Surrogate-model predictions

I4/mmm Y2BiO2(001) on Cmc21 Bi2GeO5(110) by ML-r2SCAN+rVV10 (remark: this method failed a lab check: work of separation) => ideal work of separation (W_sep) 2.53 J m-2
trigonal Ta2C(01-11)/cubic CoSi(111) stack by ML-r2SCAN+rVV10 => ideal work of separation (W_sep) 4.31 J m-2
Ce(111) coating on BaWO4(101) by ML-r2SCAN+rVV10 (remark: this method failed a lab check: a work of adhesion's change between two substrates) => separation work 0.84 J m-2
half-Heusler LiZnP(110)/cubic Ca3SnO(110) stack by ML-r2SCAN+rVV10 => ideal work of separation (W_sep) 0.95 J m-2
fcc Pd(110)/rhombohedral Ba3As2O8(0001) stack by ML-r2SCAN+rVV10 (remark: this method failed a lab check: work of separation) => ideal work of separation (W_sep) 0.74 J m-2
tetragonal Nb3B2(111)/hexagonal MoC(10-10) stack by ML-r2SCAN+rVV10 => ideal work of separation (W_sep) 5.11 J m-2
I41/a SrWO4(001) on Fm-3m Cs2ZrCl6(100) by ML-r2SCAN+rVV10 => ideal work of separation (W_sep) 0.24 J m-2
fcc Ag(100)/bcc Cs(111) stack by ML-r2SCAN+rVV10 => ideal work of separation (W_sep) 0.69 J m-2
rock-salt NdS(100)/bcc W(110) stack by ML-r2SCAN+rVV10 => ideal work of separation (W_sep) 2.08 J m-2
Fd-3m LaRu2(110) on P-6m2 MoP(10-11) by ML-r2SCAN+rVV10 => ideal work of separation (W_sep) 3.79 J m-2
cubic TiCoSb(110)/orthorhombic Sr2SnS4(100) stack by ML-r2SCAN+rVV10 => ideal work of separation (W_sep) 1.12 J m-2
Pmmn CuTe(001) on Imm2 Cu2GeTe3(010) by ML-r2SCAN+rVV10 => ideal work of separation (W_sep) 0.25 J m-2
rock-salt LiF(100)/hexagonal TlInS2(10-12) stack by ML-r2SCAN+rVV10 => ideal work of separation (W_sep) 0.22 J m-2
Fddd TiSi2(001) on P63/mmc C(0001) by ML-r2SCAN+rVV10 => ideal work of separation (W_sep) 0.38 J m-2
cubic Li2S(110)/cubic CeO2(110) stack by ML-r2SCAN+rVV10 => ideal work of separation (W_sep) 1.58 J m-2
cementite-type Cr3C(010)/tetragonal Cu2ZnGeSe4(101) stack by ML-r2SCAN+rVV10 (remark: this method failed a lab check: work of separation) => ideal work of separation (W_sep) 3.6 J m-2